Machine-learning estimates, not calculations

* zincite (ZnO), Sn_{Zn}–Ni_{i} center: ML-DFT-HSE06 binding energy Eb (energy cost of separating the pair) for neutral defects 0.54 eV
* c-Si, Ga_{Si}–Mg_{Si} center: ML-estimated DFT-HSE06 binding energy Eb (energy cost of separating the pair) for Ga_{Si}[-1] + Mg_{Si}[0] -> (Ga_{Si}–Mg_{Si})[-1] 0.91 eV
* beta-SiC, V_{Si}–F_{i} center: ML-DFT-HSE06 binding energy Eb (energy cost of separating the pair) for V_{Si}[0] + F_{i}[-1] -> (V_{Si}–F_{i})[-1] 2.61 eV
* zinc-blende GaAs in F-43m, Be on Ga's site next to Nb on Ga's site: ML-predicted DFT-HSE06 binding energy Eb (energy cost of separating the pair) for Be_{Ga}[-1] + Nb_{Ga}[+2] -> (Be_{Ga}–Nb_{Ga})[+1] 0.51 eV
* monoclinic Ga2O3, Fe_{Ga}–Cu_{i} center: ML-estimated DFT-HSE06 binding energy Eb (energy cost of separating the pair) for Fe_{Ga}[-1] + Cu_{i}[+1] -> (Fe_{Ga}–Cu_{i})[0] 0.83 eV
* zinc-blende CdTe in F-43m, Re on Cd's site next to Sn on Cd's site: surrogate DFT-HSE06 binding energy Eb (energy cost of separating the pair) for Re_{Cd}[0] + Sn_{Cd}[0] -> (Re_{Cd}–Sn_{Cd})[0] 0.19 eV
* tetragonal HfSiO4 in I41/amd, Na_{Si}–V_{O} center: estimated DFT-HSE06 binding energy Eb (energy cost of separating the pair) for neutral defects 6.88 eV
* molybdenite (MoS2) in P63/mmc, Cu_{Mo}–V_{S} center: ML-predicted DFT-HSE06 binding energy Eb (energy cost of separating the pair) for neutral defects 1.42 eV
* monoclinic HfZrO4 in Pc, As_{Hf}–P_{Zr} center, compositionally ordered alloy: ML-estimated DFT-HSE06 binding energy Eb (energy cost of separating the pair) for As_{Hf}[-3] + P_{Zr}[-1] -> (As_{Hf}–P_{Zr})[-4] 0.49 eV
* diamond-cubic Ge in Fd-3m, C on Ge's site next to interstitial Fe: estimated DFT-HSE06 binding energy Eb (energy cost of separating the pair) for C_{Ge}[0] + Fe_{i}[+1] -> (C_{Ge}–Fe_{i})[+1] 0.1 eV
* c-In2O3, Fe_{In}–Ti_{In} center: ML-DFT-HSE06 binding energy Eb (energy cost of separating the pair) for Fe_{In}[0] + Ti_{In}[+1] -> (Fe_{In}–Ti_{In})[+1] 0.05 eV
* wurtzite GaN in P63mc, Li on Ga's site next to Sn on Ga's site: ML-estimated DFT-HSE06 binding energy Eb (energy cost of separating the pair) for Li_{Ga}[-2] + Sn_{Ga}[+1] -> (Li_{Ga}–Sn_{Ga})[-1] 1.01 eV
* ceria (CeO2) in Fm-3m, Cl_{O}–Co_{i} center: ML-estimated DFT-HSE06 binding energy Eb (energy cost of separating the pair) for Cl_{O}[+1] + Co_{i}[+2] -> (Cl_{O}–Co_{i})[+3] -0.03 eV
* beta-Si3N4 in P63/m, Mg on Si's site next to Sn on Si's site: ML-predicted DFT-HSE06 binding energy Eb (energy cost of separating the pair) for Mg_{Si}[-2] + Sn_{Si}[0] -> (Mg_{Si}–Sn_{Si})[-2] -0.11 eV
* CuAu-I ordered InGaAs2 in P-4m2, Al on In's site next to Zn on Ga's site, an ordered alloy: estimated DFT-HSE06 binding energy Eb (energy cost of separating the pair) for neutral defects -0.01 eV
* wurtzite AlN, Se_{N}–H_{i} center: surrogate DFT-HSE06 binding energy Eb (energy cost of separating the pair) for Se_{N}[+1] + H_{i}[+1] -> (Se_{N}–H_{i})[+2] -0.34 eV
* θ-Al2O3 in C2/m, Si on Al's site next to interstitial Ni: estimated DFT-HSE06 binding energy Eb (energy cost of separating the pair) for Si_{Al}[+1] + Ni_{i}[+2] -> (Si_{Al}–Ni_{i})[+3] -1.1 eV
* zinc-blende SiGe, Li_{i}–Li_{i} center, compositionally ordered alloy: estimated DFT-HSE06 binding energy Eb (energy cost of separating the pair) for Fermi level in the middle of the gap -0.27 eV
* alpha-quartz SiO2 in P3221, Cd_{Si}–Li_{Si} center: surrogate DFT-HSE06 binding energy Eb (energy cost of separating the pair) for Cd_{Si}[-1] + Li_{Si}[-1] -> (Cd_{Si}–Li_{Si})[-2] 1.61 eV
* rutile GeO2 in P42/mnm, Al_{Ge}–Cu_{i} center: ML-DFT-HSE06 binding energy Eb (energy cost of separating the pair) for Fermi level at the valence band maximum 1.08 eV
* InGaZnO4 in P2/m, Ga on Zn's site next to Ge on Ga's site, an ordered alloy: estimated DFT-HSE06 binding energy Eb (energy cost of separating the pair) for neutral defects -0.35 eV
* monoclinic HfO2 in P21/c, Lu_{Hf}–V_{Hf} center: estimated DFT-HSE06 binding energy Eb (energy cost of separating the pair) for Lu_{Hf}[-1] + V_{Hf}[-2] -> (Lu_{Hf}–V_{Hf})[-3] -0.02 eV
* 2H-WSe2 in P63/mmc, B_{W}–K_{W} center: ML-DFT-HSE06 binding energy Eb (energy cost of separating the pair) for B_{W}[0] + K_{W}[+1] -> (B_{W}–K_{W})[+1] 1.94 eV
* tetragonal SrTiO3 in I4/mcm, C_{O}–V_{Ti} center: ML-predicted DFT-HSE06 binding energy Eb (energy cost of separating the pair) for C_{O}[+6] + V_{Ti}[-2] -> (C_{O}–V_{Ti})[+4] 3.61 eV